Estimated by a model fitted to DFT

{"formula": "ordered Hf0.5Zr0.5O2", "sg": "Pc, #7", "case": "Be_{i}–C_{O} center, ordered alloy", "xc": "ML-predicted HSE06", "Eb (neutral pair from neutral constituents, > 0 is attractive) [eV]": 4.73}
{"formula": "cubic yttrium sesquioxide", "sg": "Ia-3, #206", "case": "Ga_{Y}–Ba_{Y} center", "xc": "ML-predicted HSE06", "Eb ((Ba_{Y}-Ga_{Y})^0 from Ba_{Y}^0 + Ga_{Y}^0, > 0 is attractive) [eV]": 0.94}
{"formula": "TiC", "sg": "Fm-3m", "case": "In migration by the vacancy mechanism, rock-salt, on C's site, paired with a vacancy of C", "xc": "surrogate r2SCAN", "migration barrier [eV]": 5.16}
{"formula": "WSe2 (tungsten(IV) selenide)", "sg": "P6_3/mmc, #194", "case": "Ta_{i} migration, bulk 2H, +3 charge state", "xc": "ML-predicted r2SCAN", "migration barrier [eV]": 1.69}
{"formula": "HfSiO4 (hafnium(IV) silicate)", "sg": "I4_1/amd, #141", "case": "N_{i} migration, zircon-type, +1 charge state", "xc": "estimated r2SCAN", "migration barrier [eV]": 1.89}
{"formula": "zinc-blende gallium(III) antimonide", "case": "Re_{Ga}–Mg_{Ga} center", "xc": "ML-predicted HSE06", "Eb (neutral pair from neutral constituents, > 0 is attractive) [eV]": 0.57}
{"formula": "monoclinic hafnium(IV) oxide", "case": "La_{Hf}–F_{O} center", "xc": "estimated HSE06", "Eb (Fermi level at the conduction band minimum, > 0 is attractive) [eV]": 0.54}
{"formula": "zinc-blende gallium monoarsenide", "case": "Zr_{Ga}–Si_{Ga} center", "xc": "surrogate HSE06", "Eb (Fermi level in the middle of the gap, > 0 is attractive) [eV]": -0.26}
{"formula": "cuprite (red copper oxide)", "case": "Te_{O}–Be_{Cu} center", "xc": "estimated HSE06", "remark": "shallow levels aren't counted", "(0/−1) defect level above the top of the valence band [eV]": 1.85}
{"formula": "antiferrodistortive strontium titanium trioxide", "case": "Si_{Ti}–I_{O} center", "xc": "estimated HSE06", "remark": "shallow levels aren't counted", "(+3/+1) defect level above the top of the valence band [eV]": 0.78}
{"formula": "CaF2", "sg": "Fm-3m", "case": "vacancy of Ca next to interstitial N", "xc": "ML-predicted HSE06", "Eb (neutral pair from neutral constituents, > 0 is attractive) [eV]": 6}
{"formula": "ZrO2 (zirconium(IV) oxide)", "sg": "P4_2/nmc, #137", "case": "Ta_{i} migration, tetragonal, +5 charge state", "xc": "ML-estimated HSE06", "migration barrier [eV]": 2.69}
{"formula": "alpha-Al2O3", "sg": "R-3c", "case": "Be on Al's site next to Mn on Al's site", "xc": "surrogate HSE06", "Eb ((Be_{Al}-Mn_{Al})^-1 from Be_{Al}^-1 + Mn_{Al}^0, > 0 is attractive) [eV]": 0.28}
{"formula": "rutile TiO2", "sg": "P42/mnm", "case": "Y on Ti's site next to Zn on Ti's site", "xc": "estimated HSE06", "Eb (neutral pair from neutral constituents, > 0 is attractive) [eV]": 0.57}
{"formula": "zincite (zinc monoxide)", "case": "Sn_{Zn}–Ge_{Zn} center", "xc": "ML-estimated HSE06", "Eb ((Ge_{Zn}-Sn_{Zn})^+4 from Ge_{Zn}^+2 + Sn_{Zn}^+2, > 0 is attractive) [eV]": -1.65}
{"formula": "α-quartz silicon(IV) oxide", "case": "Na_{Si}–N_{O} center", "xc": "ML-predicted HSE06", "Eb (neutral pair from neutral constituents, > 0 is attractive) [eV]": 3.61}
{"formula": "InGaZnO4 (indium gallium zinc oxide)", "sg": "P2/m, #10", "case": "Fe_{i}–Mg_{Ga} center, ordered alloy", "xc": "ML-HSE06", "remark": "shallow levels aren't counted", "(+3/+2) defect level above the top of the valence band [eV]": 0.29}
{"formula": "β-trisilicon tetranitride", "case": "Ta_{Si}–Mg_{Si} center", "xc": "ML-predicted HSE06", "Eb ((Mg_{Si}-Ta_{Si})^+1 from Mg_{Si}^0 + Ta_{Si}^+1, > 0 is attractive) [eV]": 0.69}
{"formula": "elemental silicon-I", "case": "pair made of a vacancy and a vanadium substitutional", "xc": "ML-estimated HSE06", "remark": "shallow levels aren't counted", "(+1/0) defect level above the top of the valence band [eV]": 0.07}
{"formula": "bixbyite diindium trioxide", "case": "Cu_{i}–Cl_{i} center", "xc": "ML-estimated HSE06", "Eb ((Cl_{i}-Cu_{i})^+2 from Cl_{i}^+1 + Cu_{i}^+1, > 0 is attractive) [eV]": -0.02}
{"formula": "BN", "sg": "F-43m", "case": "Mn on B's site next to a vacancy of B", "xc": "estimated HSE06", "remark": "shallow levels aren't counted", "(0/−1) defect level above the top of the valence band [eV]": 2.11}
{"formula": "SnO2 (tin(IV) oxide)", "sg": "P4_2/mnm, #136", "case": "K_{i} migration, rutile, +1 charge state", "xc": "ML-r2SCAN", "migration barrier [eV]": 0.42}
{"formula": "wurtzite gallium mononitride", "sg": "P6_3mc, #186", "case": "Zr_{Ga}–C_{N} center", "xc": "estimated HSE06", "Eb (neutral pair from neutral constituents, > 0 is attractive) [eV]": 2.91}
{"formula": "BeO", "sg": "P63mc", "case": "Ga migration by the interstitial mechanism, wurtzite, charge 0", "xc": "ML-estimated r2SCAN", "migration barrier [eV]": 0.93}